Within ML-DFT-r2SCAN, Y3MgCu2AgIn2(001) [No. 38] is found to have a work function of 3.5 eV.
Within ML-r²SCAN with HSE06 band edges, a V(K) center in K2UB2O7 [No. 15] (in the growth that favours it most) (remark: further charges may be stable) is found to have a formation energy with Fermi level in mid gap of 1.0 eV.
Within ML-r²SCAN+rVV10 with HSE06 band edges, the niobium carbide (100)–single-layer molybdenum ditelluride interface (remark: this method failed a lab check) is found to have an electron barrier of 0.3 eV.
Within ML-r²SCAN+rVV10, MgCaTe2 [I-42d] (remark: without LO-TO splitting) is found to have a highest zone-center phonon frequency of 263 cm-1.
amorphous Sb11Si8Se81 was studied in ML-r²SCAN+D3 (remark: a learned potential made the glass), where its formation energy equals -0.1 eV/atom.
the sodium fluoride (100)/copper(100) interface, coincidence cell 2 was studied in ML-r²SCAN+rVV10 (remark: this method failed a lab check), where its work of separation equals 0.5 J/m².
N on O's site in Ba3SiO [Pnma] was studied in ML-DFT-HSE06 (remark: further charges may be stable), where its transition level above valence band (0/-1) equals 0.1 eV.
Ti5V2Bi3Pt [P4/nmm] was studied in ML-DFT-r2SCAN, where its shear modulus equals 29 GPa.
La38Sr17Ta39Ti6 metallic glass was studied in ML-DFT-r2SCAN (remark: a learned potential made the glass; the modulus is about 15% above a fully relaxed glass's), where its Young's modulus equals 34 GPa.
Within ML-DFT-r2SCAN, KBaScMoO6 [No. 131] is found to have a bulk modulus of 157 GPa.
A (1-32)-oriented surface of praseodymium indium carbide (PrIn3C3) [No. 1] was studied in ML-DFT-r2SCAN, where its surface energy equals 0.8 J/m2.
K4TlVMo2O12 [No. 147] was studied in ML-DFT-r2SCAN, where its mean lattice thermal conductivity with one isotope of each element at 300 K by the Boltzmann equation in r2SCAN equals 0.8 W/(m K).
Within ML-DFT-r2SCAN, the a-HfO2–NiZr interface (remark: a learned potential made the glass) is found to have a unrelaxed work of separation of 3.3 J/m².
a-Si32S38Te18Se12 was studied in ML-r²SCAN with HSE06's shift (remark: a learned potential made the glass; this method failed a lab check), where its predicted Tauc gap equals 1.9 eV.
the junction between β-Al0.25In0.25Ga1.5O3 and β-(Al0.375Ga0.625)2O3 on a (001) β-Al0.25Ga1.75O3 substrate was studied in an ML model of a dielectric-dependent hybrid + SOC (remark: this method failed a lab check), where its electron barrier from the first layer into the second equals 0.7 eV.
RbSrAsS4 [No. 11] was studied in ML-r²SCAN+rVV10, where its mean electron effective mass equals 0.8 m_e.
the a-Al2O3–largely disordered Ni3Sr interface was studied in ML-DFT-r2SCAN (remark: a learned potential made the glass; this method failed a lab check), where its effective work function equals 3.4 eV.
the junction between InGaAs (18.75% In) and In0.25Ga0.75As0.75P0.25 on a (001) GaAs substrate was studied in ML-HSE06 + SOC (remark: this method failed a lab check), where its hole barrier from the first layer into the second equals 0.1 eV.
Within ML-DFT-r2SCAN, aluminum nitride (000-1) with a titanium aluminide overlayer is found to have an interface energy of 1.7 J/m².
the junction between InGaAs (43.75% In) and In0.375Al0.625As0.75Sb0.25 on a (110) InP substrate was studied in ML-HSE06 + SOC (remark: this method failed a lab check), where its electron barrier from the first layer into the second equals 0.8 eV.
Within ML-DFT-HSE06, Al2VO5 [C2] is found to have a predicted band gap of 2.6 eV.
the junction between In0.1875Al0.125Ga0.6875As and InGaP (37.5% In) on a (001) Al0.5Ga0.5As substrate was studied in ML-HSE06 + SOC (remark: this method failed a lab check), where its hole barrier from the first layer into the second equals 0.4 eV.
Within ML-DFT-r2SCAN, zinc oxide (10-10) with a VAu2 overlayer is found to have an interface energy of 0.4 J/m².
the a-SiO2–CaW interface was studied in ML-DFT-r2SCAN (remark: a learned potential made the glass; this method failed a lab check), where its effective work function equals 3.0 eV.
the Sc-Co-Pd compound Sc3Co8Pd [No. 160] was studied in ML-DFT-r2SCAN, where its plasma frequency equals 3.1 eV.
A Cl(S) center in indium sulfide (InS) [No. 160] was studied in ML-r²SCAN+rVV10 with HSE06 band edges (remark: further charges may be stable), where its transition level above valence band (0/-1) equals 1.5 eV.
Cs9Na2CdH6Br7 [No. 2] was studied in ML-r²SCAN+rVV10, where its mean electron effective mass equals 0.8 m_e.
Within ML-HSEsol, HgB4As4S [I-4] is found to have a static dielectric constant of 12.
Within ML-r²SCAN+rVV10, magnesium manganese sulfide (Mg5MnS6) [No. 63] (temperature: 300) is found to have a mean lattice thermal conductivity with one isotope of each element at 300 K by the Boltzmann equation in r2SCAN of 7 W/(m K).
Within ML-DFT-r2SCAN, Ba2Au3In5 [P21] is found to have a plasma frequency of 3.0 eV.
Within ML-r²SCAN+U, lithium zirconium antimonide (Li3ZrSb4) [No. 19] is found to have a mean electron effective mass of 0.6 m_e.
a-Si0.7Sc0.3O1.439N0.274 was studied in an ML model of a learned potential, where its density equals 2.8 g/cm³.